{"compound": "cubic Pd1 V3(321) surface", "space_group": "Pm3̄n", "method": "ML-r²SCAN", "surface energy [J m⁻²]": 2.65}
{"compound": "tetragonal Al1 Cu2 Ge1 La1(001) surface", "space_group": "P4/nmm", "method": "ML-RPBE", "O adsorption energy (RPBE) [eV]": -1.93}
{"compound": "orthorhombic CdSeO₃·H₂O", "space_group": "Pnma", "method": "ML-HSE06", "estimated bandgap energy [eV]": 5.59}
{"compound": "monoclinic Ca2 Ge1 Pd6(301̄) surface", "space_group": "C2/m", "method": "ML-r²SCAN", "surface energy [J m⁻²]": 1.22}
{"compound": "orthorhombic F1 S1 Yb1", "space_group": "Pnma", "method": "ML-r²SCAN", "electronic part of the relative permittivity (ε_el)": 5.55}
{"compound": "amorphous In70W30 oxide", "method": "ML-r²SCAN+rVV10", "remark": "a learned potential made the glass", "Young's modulus E [GPa]": 81}
{"compound": "amorphous Al60Si15S25", "method": "ML-r²SCAN+rVV10", "remark": "a learned potential made the glass", "Young's modulus E [GPa]": 76}
{"compound": "bcc Ta", "system": "dilute Pd dopant", "method": "ML-r²SCAN", "heat of solution with respect to the pure elemental solute [eV]": -0.74}